Surrogate-model predictions

- AuZn(100) (Pm-3m) on top of InGaZnO4(11-20) (R3m): estimated r2SCAN+rVV10 (remark: this method failed a lab check: work of separation) interface separation energy 1.96 J/m²
- P4/mmm Ba2Nb5O9(001) on P63/mmc Co(0001): estimated r2SCAN+rVV10 interface separation energy 1.84 J/m²
- LaGa2(10-11) (P6/mmm) on top of SiO2(100) (P4_12_12): estimated r2SCAN+rVV10 (remark: this method failed a lab check: work of separation) interface separation energy 2.32 J/m²
- Ta4AlC3(0001) (P6_3/mmc) on top of SrPd5(10-10) (P6/mmm): estimated r2SCAN+rVV10 interface separation energy 4.66 J/m²
- Pt2B(0001) (P6_3/mmc) on top of Ni3Sn4(100) (C2/m): estimated r2SCAN+rVV10 interface separation energy 3.37 J/m²
- PdTe2(0001) (P-3m1) on top of Mg(10-11) (P6_3/mmc): estimated r2SCAN+rVV10 interface separation energy 1.4 J/m²
- ScRh3(111) (Pm-3m) on top of Ag(100) (Fm-3m): estimated r2SCAN+rVV10 interface separation energy 2.78 J/m²
- V5Si3(101) (I4/mcm) on top of CuSe2(010) (Pnnm): estimated r2SCAN+rVV10 interface separation energy 3.06 J/m²